{"compound": "β-(Al0.625Ga0.375)2O3/β-Al1.5In0.25Ga0.25O3 heterojunction grown on β-Ga2O3(001)", "method": "an ML model of a dielectric-dependent hybrid with spin–orbit coupling", "remark": "this method failed a lab check", "hole barrier from the first layer into the second [eV]": 0.09}
{"compound": "YCoO3", "space_group": "No. 185", "method": "ML-r2SCAN+U", "remark": "without LO-TO splitting", "highest zone-center phonon frequency [cm-1]": 701}
{"compound": "CaI2F4", "space_group": "Imma", "method": "ML-HSEsol", "static dielectric constant": 9.5}
{"compound": "Ba5Ga6O14", "space_group": "No. 14", "system": "Si_Ga center, Δμ at the growth limit of lowest defect ΔH_f", "method": "ML-r2SCAN with HSE06 band edges", "remark": "further charges may be stable", "formation energy with Fermi level in mid gap [eV]": -0.38}
{"compound": "BiSb3Te6", "space_group": "R-3m", "system": "interstitial H", "method": "an ML model of the study of a defect (r2SCAN+rVV10, against HSE06's band edges)", "remark": "further charges may be stable", "defect's formation energy in mid-gap, under the growth that favours it [eV]": 1.69}
{"compound": "H2BaO2", "space_group": "No. 166", "method": "ML-DFT-HSE06", "predicted band gap [eV]": 5.65}
{"compound": "GeSiS glass (atomic ratio Ge:Si:S = 11:8:81)", "method": "ML-r2SCAN with HSE06's shift", "remark": "a learned potential made the glass; this method failed a lab check", "predicted Tauc gap [eV]": 2.44}
{"compound": "HgCd2ZnP4", "space_group": "No. 2", "method": "ML-DFT-r2SCAN", "mean lattice thermal conductivity with one isotope of each element at 300 K by the Boltzmann equation in r2SCAN [W/(m K)]": 1.34}
{"compound": "film of barium ditelluride (100) on zinc selenide (110)", "method": "ML-r2SCAN+rVV10", "remark": "this method failed a lab check", "work of separation [J/m²]": 0.47}
{"compound": "Nb2Cd3Ag8Ge3Se6S12", "space_group": "No. 14", "system": "As_S center, Δμ at the growth limit of lowest defect ΔH_f", "method": "ML-r2SCAN with HSE06 band edges", "remark": "further charges may be stable", "formation energy with Fermi level in mid gap [eV]": 1.00}
{"compound": "thulium oxide (110)/copper aluminum disulfide (101)", "method": "ML-r2SCAN+rVV10 with HSE06 band edges", "remark": "4f levels left out", "valence offset (film less substrate) [eV]": -2.32}
{"compound": "Tl2PbFCl4", "space_group": "C2/m", "method": "ML-r2SCAN+rVV10", "hole mass [m_e]": 1.24}
{"compound": "Zn3Pd19PtRh", "space_group": "No. 147", "method": "ML-DFT-PBEsol", "phonon-limited resistivity at 300 K [μΩ cm]": 28.3}
{"compound": "ThNi8B4H2Pt4", "space_group": "No. 129", "method": "ML-DFT-r2SCAN", "predicted band gap [eV]": 0.00}
{"compound": "P-doped Pt at 650 K", "method": "ML-DFT-r2SCAN", "free energy of segregation to grain boundaries [eV]": -1.42}
{"compound": "TiAl2/4H-SiC (000-1) interface", "method": "ML-r2SCAN with HSE06 band edges", "remark": "this method failed a lab check", "electron barrier [eV]": 1.65}
{"compound": "amorphous Si78Al16Ti6 oxide", "method": "ML-DFT-r2SCAN", "remark": "a learned potential made the glass", "formation energy [eV/atom]": -2.94}
{"compound": "Zn2Ti3O8", "space_group": "No. 12", "system": "(1 0 0) face", "method": "ML-r2SCAN+U", "surface energy [J/m2]": 0.63}
{"compound": "film of vanadium nitride (100) on tin dioxide (110), coincidence cell 3", "method": "ML-r2SCAN+rVV10", "remark": "this method failed a lab check", "work of separation [J/m²]": 1.48}
{"compound": "PrCo2P2", "space_group": "I4/mmm", "method": "ML-DFT-r2SCAN", "bulk modulus [GPa]": 122}
{"compound": "ZnIn4Cu2Sn2", "space_group": "P43212", "method": "ML-r2SCAN+rVV10", "predicted band gap [eV]": 0.00}
{"compound": "scandium tantalate (010)/BaSiN2 (010)", "method": "ML-r2SCAN+rVV10 with HSE06 band edges", "valence offset (film less substrate) [eV]": -4.55}
{"compound": "AlAs0.8125P0.1875/AlP on GaAs(001)", "method": "ML-HSE06 with spin–orbit coupling", "remark": "this method failed a lab check", "hole barrier from the first layer into the second [eV]": 0.28}
{"compound": "Li4Ca3Cr2N6", "space_group": "No. 12", "method": "ML-DFT-PBEsol", "phonon-limited resistivity at 300 K [μΩ cm]": 89}
{"compound": "tantalum (110)/1L-PdS2 junction", "method": "ML-r2SCAN+rVV10 with HSE06 band edges", "remark": "this method failed a lab check", "electron barrier [eV]": 1.31}
{"compound": "MnPbTeO6", "space_group": "P321", "system": "(10-12) surface", "method": "ML-DFT-r2SCAN", "ionization energy [eV]": 5.89}
{"compound": "V6H2I2ClF", "space_group": "No. 14", "method": "ML-r2SCAN+rVV10", "formation energy [eV/atom]": -0.76}
{"compound": "Tb(SeO3)Cl", "space_group": "No. 198", "method": "ML-DFT-r2SCAN", "mean electron effective mass [m_e]": 6.1}
{"compound": "YFeF5", "space_group": "No. 15", "method": "ML-r2SCAN+U", "remark": "without LO-TO splitting", "highest zone-center phonon frequency [cm-1]": 548}
{"compound": "TaPO5", "space_group": "No. 5", "method": "ML-DFT-r2SCAN", "shear modulus [GPa]": 60}
{"compound": "Sr5Hf5O13", "space_group": "No. 2", "system": "(0 1 0) face", "method": "ML-DFT-r2SCAN", "surface energy [J/m2]": 1.07}
{"compound": "Sc4Si3Ge9W8", "space_group": "P4mm", "method": "ML-DFT-r2SCAN", "formation energy [eV/atom]": -0.30}